Estimated by a model fitted to DFT

| Formula | Symmetry | Case | Functional | Remark | Result |
|---|---|---|---|---|---|
| zinc-blende GaAs | F-43m | complex of selenium substituting for arsenic and a lithium atom at an interstitial site | ML-predicted HSE06 | shallow levels aren't counted | +2/0 level, VBM-referenced 1.2 eV |
| α-quartz SiO2 | - | Ba_Si-F_i complex | surrogate HSE06 | shallow levels aren't counted | ε(0/-1) referenced to the valence band edge 2.4 eV |